Surrogate-model predictions

Within ML-predicted HSE06, the N-on-O substitution immediately neighbouring one S atom in place of a host O atom in Si2N2O (space group Cmc21) is found to have a binding energy (positive if they attract) (N_O(0) + S_O(0) → N_O–S_O(0)) of 0.17 eV.

Within ML-estimated HSE06, the Hf vacancy next to interstitial Na in hafnon, HfSiO4 is found to have a binding energy (positive if they attract) (Fermi level at mid-gap) of 3.92 eV.

Fe on the B site next to Ni at a B site in zinc-blende BN was studied in estimated HSE06, where its binding energy (positive if they attract) (between neutral defects) equals 0.8 eV.

Within ML-predicted HSE06, the N_O-Sn_Y pair in bixbyite Y2O3 (remark: shallow levels aren't counted) is found to have a +3/+1 ionization level above the VBM of 1.6 eV.

Within estimated HSE06, migration of interstitial Au in WSe2 (space group P63/mmc) (bulk 2H, charge +1) is found to have a long-range migration barrier of 0.83 eV.

A pair made of Cu at the Al position and vanadium in an interstitial position in sapphire (aluminium oxide) was studied in ML-predicted hybrid DFT (HSE06), where its binding energy of the complex for (Cu$_\text{Al}$-vanadium$_\text{i}$)$^{+3}$ from Cu$_\text{Al}^{0}$ + vanadium$_\text{i}^{+3}$ (positive = bound) equals 0.98 eV.

Fe on Zr's site next to interstitial H in HfZrO4 (space group Pc) (an ordered alloy) was studied in ML-predicted HSE06, where its binding energy with pair and constituents neutral equals 4.56 eV.

Sn substituting for La paired with Si on the La sublattice at nearest-neighbour distance in hexagonal La2O3 was studied in ML-predicted HSE06, where its complex binding energy, Si_La(+1) + Sn_La(-1) → Si_La–Sn_La(0) equals 0.49 eV.

The 1NN complex of Ca on the Sn sublattice with F occupying one O site in rutile SnO2 was studied in ML-predicted HSE06 (remark: shallow levels aren't counted), where its position of the 0/-1 level above the VBM equals 0.91 eV.

Co_i in the +2 charge state in InGaAs2 (ordered zinc-blende) was studied in ML-estimated HSE06, where its migration barrier equals 0.49 eV.

Within estimated HSE06, S on Te moving with a neighbouring V_Te in the +1 charge state in CdTe (space group F-43m) (zinc-blende) is found to have a migration barrier of 1.46 eV.

Nickel at a gallium site paired with an extra, interstitial carbon atom in zinc-blende GaP was studied in surrogate HSE06 (remark: shallow levels aren't counted), where its depth of the +1/0 level below the CBM equals 1.75 eV.

Within estimated HSE06, Hf(i) in charge state +1 in BAs (space group F-43m) (zinc-blende) is found to have a migration energy of 3.04 eV.

Within estimated HSE06, a complex of fluorine at an oxygen site and substitutional tellurium on the oxygen sublattice in bixbyite In2O3 (space group Ia-3) is found to have a binding energy at E_F = the host's own trapped hole's level of -1.37 eV.

The H_i-Ni_i pair in monoclinic HfO2 (space group P21/c) was studied in surrogate HSE06, where its E_B (neutral) equals 1.55 eV.

The 1NN complex of Ti substituting for Ga with a vacant Ga site in crystalline InGaZnO4, with Ga and Zn ordered in rows was studied in ML-estimated HSE06, where its binding energy of the complex formed via Ti_Ga(+1) + v_Ga(0) → Ti_Ga–v_Ga(+1) equals 0.5 eV.

Within ML-HSE06, Pd on Ge's site next to Te on Ge's site in diamond-cubic Ge is found to have a Fermi-level-dependent binding energy at the valence band's top of 0.58 eV.

Substitutional Zn on the Sc site and N at an interstitial site side by side in bixbyite Sc2O3 was studied in ML-estimated HSE06 (remark: shallow levels aren't counted), where its -2/-3 thermodynamic level (from VBM) equals 4.55 eV.

Within ML-estimated HSE06, an As_Ga substitution next to an iron atom occupying a gallium site in zinc-blende GaAs (remark: shallow levels aren't counted) is found to have a +2/+1 ionization level above the VBM of 0.02 eV.

S migration by the vacancy mechanism in TaC (space group Fm-3m) (rock-salt, on C's site, paired with a vacancy of C) was studied in ML-predicted r2SCAN, where its migration barrier equals 3.6 eV.

The nearest-neighbour configuration of Ti on the W sublattice and Zr substituting for W in 2H-WS2 (space group P63/mmc) was studied in ML-HSE06 (remark: shallow levels aren't counted), where its 0/-1 level relative to the VBM equals 0.09 eV.

Be substituting for C in the first coordination shell of one O atom in an interstitial position in C (space group Fd-3m) was studied in ML-HSE06 (remark: shallow levels aren't counted), where its transition level for 0/-1 relative to the VBM equals 2.61 eV.

Within estimated HSE06, a nearest-neighbor pair of a Cr_i interstitial and interstitial C in zinc-blende GaSb (space group F-43m) is found to have a complex binding energy for total charge +1 of 0.87 eV.

S on O's site next to Sc on Ge's site in hexagonal GeO2 was studied in ML-HSE06 (remark: shallow levels aren't counted), where its ε(+1/0) above the valence band maximum equals 2.31 eV.

Se_O bound to a nearest-neighbour O vacancy, q = 0 in wurtzite BeO was studied in ML-predicted r2SCAN, where its activation energy for migration equals 5.39 eV.

Within ML-estimated HSE06, Zr substituting for Ca next to I substituting for F in α-CaF2 (remark: shallow levels aren't counted) is found to have a transition level for 0/-1 relative to the VBM of 8.75 eV.

Interstitially diffusing W carrying total charge 0 in LiTaO3 (rhombohedral) was studied in ML-predicted HSE06, where its migration enthalpy equals 1.83 eV.

The 1NN complex of a single Cl atom replacing N with substitutional Si on the Ga site in wurtzite GaN (space group P63mc) was studied in estimated HSE06, where its binding energy (positive if they attract) (Cl_N(+2) + Si_Ga(+1) → Cl_N–Si_Ga(+3)) equals -1.36 eV.

Within ML-predicted HSE06, the Sc_Si-O_i pair in α-quartz SiO2 (space group P3221) (remark: shallow levels aren't counted) is found to have a ε(0/-1) referenced to the valence band edge of 2.76 eV.

An extra, interstitial H atom beside a Nb_Mg substitution in rock-salt MgO was studied in estimated HSE06, where its complex binding energy, Nb_Mg(+1) + H_i(+1) → Nb_Mg–H_i(+2) equals 0.06 eV.

A nearest-neighbor pair of an extra, interstitial Cl atom and Cl substituting for O in wurtzite ZnO (space group P63mc) was studied in estimated HSE06, where its stabilization energy of the pair in Cl_O(+1) + Cl_i(+1) → Cl_O–Cl_i(+2) equals -0.62 eV.

Interstitial titanium diffusion in InP (space group F-43m) (zinc-blende, charge +3) was studied in surrogate r2SCAN, where its migration barrier equals 1.66 eV.